Estimated by a model fitted to DFT

Task: estimate the ML-predicted r2SCAN+rVV10 result for nickel monoaluminide (110) on ThRh₃(110).
Answer: work of separation W_sep 4.29 J/m2

Task: estimate the ML-predicted r2SCAN+rVV10 result for NiSi₃P₄(100) on magnesium silicon nitride (010).
Answer: work of separation W_sep 1 J/m2

Q: What does ML-predicted r2SCAN+rVV10 give for nickel oxide (100) on calcium chloride (010)?
A: The work of separation W_sep is 0.37 J/m2.

Task: estimate the ML-predicted r2SCAN+rVV10 result for molybdenum(110) on lanthanum fluoride selenide (101̄0) (remark: this method failed a lab check: work of separation).
Answer: work of separation W_sep 0.58 J/m2

Task: estimate the ML-predicted r2SCAN+rVV10 result for P63/mmc Ru(10-11) on P63/mmc MnAs(10-11).
Answer: work of separation W_sep 3.56 J/m2

Q: What does ML-predicted r2SCAN+rVV10 give for potassium(110) on ditantalum silicide (112) (CuAl2 type) (remark: this method has passed no lab check, and failed one on pairs that react)?
A: The work of separation W_sep is 1.1 J/m2.

Q: What does ML-predicted r2SCAN+rVV10 give for tetragonal germanium dioxide (110) on Ba₂BiSbO₆(101̄4)?
A: The work of separation W_sep is 1.11 J/m2.

Q: What does ML-predicted r2SCAN+rVV10 give for iridium(100) on CuRhO₂(101̄4) (remark: this method failed a lab check: work of separation)?
A: The work of separation W_sep is 2.97 J/m2.

Task: estimate the ML-predicted r2SCAN+rVV10 result for P6/mmm NbB2(0001) on Pnma BaCl2(001) (remark: this method failed a lab check: work of separation).
Answer: work of separation W_sep 0.7 J/m2

Q: What does ML-predicted r2SCAN+rVV10 give for Fm-3m ZrN(100) on R-3m Y2C(0001)?
A: The work of separation W_sep is 1.72 J/m2.

Q: What does ML-predicted r2SCAN+rVV10 give for copper germanium telluride (101) on cesium dichloroiodide (011̄2) (remark: this method failed a lab check: work of separation)?
A: The work of separation W_sep is 0.32 J/m2.

Q: What does ML-predicted r2SCAN+rVV10 give for NbIr(100) on dinickel silicide (101)?
A: The work of separation W_sep is 4.73 J/m2.